Calculated results with some random noise added

Calculations on Al on Hf's site next to Mg on Hf's site in polar orthorhombic HfO2 with approximate HSE06 (remark: the host may rearrange around Al_Hf–Mg_Hf(0); the host may rearrange around Mg_Hf(0)) yield a binding energy associated with Al_Hf(0) + Mg_Hf(0) → Al_Hf–Mg_Hf(0) of 1.02 eV.
Calculations on a K_i interstitial beside tin on the silicon site in quartz (SiO2) [P3221] with approximate HSE06 yield a complex binding energy, Sn_Si(0) + K_i(+1) → Sn_Si–K_i(+1) of 0.85 eV.
With approximate HSE06, we obtain for a missing aluminum atom next to a vacancy on the nitrogen site in wurtzite AlN [P63mc] (remark: at or just beyond a band edge in HSE06) a ε(-2/-3) referenced to the valence band edge of 5.9 eV.
With approximate HSE06, we obtain for the nearest-neighbour pair of an empty Si lattice site and a single Si vacancy in 3C-SiC (remark: v_Si–v_Si(0) can rearrange into a lower defect; v_Si(+1) can rearrange into a lower defect; v_Si can rearrange into a lower defect) a complex binding energy with E_F at the valence band's top of 0.28 eV.
With approximate HSE06, we obtain for a complex of the Al monovacancy and substitutional Ge on the Al site at nearest-neighbour separation in alpha-Al2O3 (remark: Ge_Al–v_Al can rearrange into a lower defect) a transition level above valence band (+1/0) of 0.81 eV.
With approximate HSE06, we obtain for substitutional gold neighboring a vanadium interstitial in diamond cubic Si [#227] a binding energy (positive if they attract) (Au_Si(-1) + vanadium_i(+1) → Au_Si–vanadium_i(0)) of 1.48 eV.
With approximate HSE06, we obtain for the Ca_Zr-Nb_Zr pair in monoclinic ZrO2 an energy of the -1/-2 transition above the valence band top of 3.67 eV.
Calculations on magnesium in place of one carbon atom in diamond with approximate HSE06 yield a -1/-2 charge-state transition energy above the VBM of 3.52 eV.
With approximate HSE06, we obtain for a nitrogen atom at an interstitial site in hexagonal GaN a ε(+1/0) − E_V of 1.87 eV.
Calculations on Sr on the La site beside a Si_La substitution in hexagonal La2O3 [P-3m1] with approximate HSE06 yield a binding energy of the neutral pair of 4.55 eV.
With approximate HSE06, we obtain for C replacing a Ge atom paired with a P atom occupying a Ge site in Ge-I a +1/0 thermodynamic level (from VBM) of -0.11 eV.
With approximate HSE06, we obtain for molybdenum replacing a gallium atom in β-Ga2O3 a ε(+2/+1) above the valence band maximum of 2.18 eV.
Calculations on S at an O site in bixbyite In2O3 with approximate HSE06 yield a E(+2/0) − E_VBM of 1.63 eV.
Calculations on an interstitial O atom paired with a single O interstitial at nearest-neighbour distance in cubic Y2O3 with approximate HSE06 yield a binding energy associated with O_i(+1) + O_i(+1) → O_i–O_i(+2) of -0.07 eV.
With approximate HSE06, we obtain for the Te-on-As substitution and a single Te atom replacing As side by side in In0.5Ga0.5As, with In and Ga in alternate (001) planes (the real alloy is mostly random) a binding energy (positive if they attract) (Te_As(+1) + Te_As(+1) → Te_As–Te_As(+2)) of 0.16 eV.
Calculations on P on Si's site next to Y on Hf's site in zircon-type HfSiO4 with approximate HSE06 (remark: some electrons of P_Si–Y_Hf(-4) may be the host's own; P_Si–Y_Hf(-4) may not be converged) yield a -2/-4 level, VBM-referenced of 6.48 eV.